1. rhombohedral TiFe6Ge4Ga2 (R3m): ML-r2SCAN meta-GGA shear modulus 66 GPa
2. tetragonal Sb5Te4 (I4/m), (101) face: ML-RPBE ΔE_H (RPBE) 0.27 eV
3. orthorhombic ZrAs2O5 (Pmm2): ML-HSE06 hybrid DFT high-frequency dielectric constant ε∞ 3.74
4. Mg2Zn2TeS3 (C2): ML-HSEsol low-frequency dielectric constant 7.6
5. rhombohedral MgCO3 (R-3), Tm_Mg defect: ML-r2SCAN with HSE06 band edges (remark: further charges may be stable; 4f levels left out) trap level Et − Ev (+/0) 5.90 eV
6. tetragonal Na3Cd2SbO6 (I-4): ML-r2SCAN meta-GGA electronic contribution to the dielectric constant from r2SCAN 3.55
7. tetragonal MgPtMoO6 (I4_1/amd): ML-r2SCAN meta-GGA effective mass of a hole (m*h) 2.13 m_e
8. Mn2SiN (R3m): ML-r2SCAN meta-GGA heat of formation -0.36 eV/atom
9. orthorhombic Y5Si10S3O2 (Immm): ML-r2SCAN meta-GGA shear modulus 61 GPa
10. Yb3Si5(10-10) on top of Ag2BaS2(0001): ML-r2SCAN+rVV10 with HSE06 band edges (remark: this method failed a lab check) electron injection barrier 0.26 eV
11. a-ZrTaCu (atomic ratio Zr:Ta:Cu = 53:29:18): ML-r2SCAN meta-GGA (remark: a learned potential made the glass) energy of formation 0.13 eV/atom
12. amorphous Si15Sb6As9Se70: ML-r2SCAN with HSE06's shift (remark: a learned potential made the glass; this method failed a lab check) estimated Tauc gap energy ET 1.75 eV